According to ML-HSE06 with spin–orbit coupling, the interface of Ga0.75Al0.25N with In0.125Al0.4375Ga0.4375N (substrate: Al0.5Ga0.5N(0001)) (remark: this method failed a lab check) has an E_c(In0.125Al0.4375Ga0.4375N) - E_c(Al0.25Ga0.75N) of -0.21 eV.
At the ML-r²SCAN+rVV10 level, Cs2Sc2Te3S in P3m1 shows a predicted electronic band gap of 0.89 eV.
At the ML-r²SCAN with hybrid band edges level, an amorphous Sc0.9Lu0.1O1.5/ML WS2 stack (remark: a learned potential made the glass; this method failed a lab check) shows a conduction band offset (Sc0.9Lu0.1O1.5 relative to WS2) of 2.48 eV.
According to ML-r2SCAN meta-GGA, a (0001)-oriented surface of LaCrS3 in R-3 (from the bulk band edges) has an E_vac − E_VBM of 4.91 eV.
At the ML-HSE06 with spin–orbit coupling level, the interface of CdTe with AlSb0.25As0.75 (substrate: GaAs(001)) (remark: this method failed a lab check) shows an E_c(AlAs0.75Sb0.25) - E_c(CdTe) of 0.34 eV.
At the ML-r2SCAN meta-GGA level, K7ThMg30Au14 in P-3m1 shows a ΔH_f of -0.35 eV/atom.
According to ML-r²SCAN+rVV10, P42/mnm SnO2(100) on F-43m BP(110) (remark: this method failed a lab check) has an ideal work of separation of 2.61 J/m2.
According to ML-HSE06 hybrid DFT, Ba3RaPa2Al2O12 in C2/c has a predicted electronic band gap of 5.01 eV.
According to ML-r²SCAN+rVV10, a-HfLaOxNy (Hf:La = 58:42, O:N = 53:47) (remark: a learned potential made the glass) has an energy of formation of -2.74 eV/atom.
According to ML-DD-RSH-CAM, V_O in aeschynite-type calcium metatantalate (remark: further charges may be stable) has an E(1+/0) - E_VBM of 5.45 eV.
According to ML-r2SCAN meta-GGA, the (100) surface of BaCu4P10 in Pccn has an E_vac − E_VBM of 4.01 eV.
According to ML-r2SCAN meta-GGA, the crystalline Mg3VN4/amorphous ZrO2 interface, interfacial oxygen 4.5 nm⁻² (remark: a learned potential made the glass) has a work per unit area to separate the interface without relaxation of 4.18 J/m2.
At the ML-r²SCAN+rVV10 level, a-SiAlBOxNy (Si:Al:B = 88:8:4, O:N = 35:65) (remark: a learned potential made the glass) shows an energy of formation of -1.64 eV/atom.
At the ML-r2SCAN meta-GGA level, SrRhPtLa2 in I-4m2 shows an elastic shear modulus of 16.0 GPa.
According to ML-r2SCAN meta-GGA, Ca3In12Al in P4/mmm has a plasma frequency of 5.79 eV.
At the ML-r2SCAN meta-GGA level, C8H14ClNO in P21 shows a m_h of 9.8 mₑ.